ML-r²SCAN gives a neutral missing nickel atom in Sn₂Ni₅S₇ (C2) (μ_Ni at the Ni-rich limit) an E_f of 0.59 eV.
ML-r²SCAN predicts that a neutral Se vacancy in Sr3Cd2As2Se2 (R-3m) (Se-rich) has an E_f of 5.14 eV.
ML-r²SCAN+rVV10 predicts that a neutral Nb vacancy in Nb2CoIrGe2 (Pm) (Nb-rich) has an E_f of 4.36 eV.
ML-r²SCAN predicts that a neutral Sr vacancy in Sr2CaPd7B2 (R-3m) (Sr-rich) has an E_f of 2.46 eV.
ML-r²SCAN predicts that a neutral O vacancy in Ni2TiO4 (Pbca) (O-rich) has an E_f of 4.73 eV.
ML-r²SCAN predicts that a neutral O vacancy in Cu2InO4 (C2/c) (O-rich) has an E_f of 2.18 eV.
ML-r²SCAN+rVV10 predicts that a neutral missing beryllium atom in Be₂Zn₂MgTe₅ (Pc) (μ_Be at the Be-rich limit) has an E_f of 2.42 eV.
ML-r²SCAN gives a neutral missing cobalt atom in NdBCo (Cmcm) (μ_Co at the Co-rich limit) an E_f of 1.48 eV.
ML-r²SCAN gives a neutral missing copper atom in CuPd₆Zr (P4/mmm) (μ_Cu at the Cu-rich limit) an E_f of 1.29 eV.
ML-r²SCAN gives a neutral missing silver atom in Ag₃Co (Cmce) (μ_Ag at the Ag-rich limit) an E_f of 0.78 eV.
ML-r²SCAN gives a neutral missing oxygen atom in CdSrO₂ (Pnma) (μ_O at the O-rich limit) an E_f of 3.79 eV.
ML-r²SCAN gives a neutral S vacancy in PdSnS4 (R-3m) (S-rich) an E_f of 1.58 eV.
ML-r²SCAN predicts that a neutral missing tantalum atom in Ta₂LiNaSe₄ (P3̄m1) (μ_Ta at the Ta-rich limit) has an E_f of 2.91 eV.
ML-r²SCAN+rVV10 gives a neutral missing gallium atom in Au₃Ir₄Ga₉Mg₂Cs₂ (C2/m) (μ_Ga at the Ga-rich limit) an E_f of 1.71 eV.
ML-r²SCAN gives a neutral missing selenium atom in LaCoNd₃Se₇ (P6₃) (μ_Se at the Se-rich limit) an E_f of 2.49 eV.
ML-HSE gives a neutral missing oxygen atom in NbGa₃Ba₃Si₂O₁₄ (P321) (μ_O at the O-rich limit) an E_f of 4.67 eV.
ML-r²SCAN gives a neutral missing ruthenium atom in RuZrPo (F4̄3m) (μ_Ru at the Ru-rich limit) an E_f of 1.44 eV.
ML-r²SCAN gives a neutral missing yttrium atom in In₃ZnPt₂Y₃ (P6̄2m) (μ_Y at the Y-rich limit) an E_f of 3.45 eV.
ML-r²SCAN+rVV10 gives a neutral missing chlorine atom in Ba₄AsPCl₂ (P2/m) (μ_Cl at the Cl-rich limit) an E_f of 4.77 eV.
ML-r²SCAN gives a neutral missing oxygen atom in W₂SmKO₈ (C2/c) (μ_O at the O-rich limit) an E_f of 5.38 eV.
ML-r²SCAN gives a neutral missing nitrogen atom in Mo₅N₂ (C2/c) (μ_N at the N-rich limit) an E_f of 1.56 eV.
ML-r²SCAN gives a neutral missing gallium atom in Ga₂Co₃La (P6/mmm) (μ_Ga at the Ga-rich limit) an E_f of 1.85 eV.
ML-r²SCAN+rVV10 gives a neutral missing bromine atom in C₁₅H₁₀Br₂O (P1̄) (μ_Br at the Br-rich limit) an E_f of 2.13 eV.
ML-r²SCAN gives a neutral missing molybdenum atom in MoTi₃ (Fm3̄m) (μ_Mo at the Mo-rich limit) an E_f of 1.85 eV.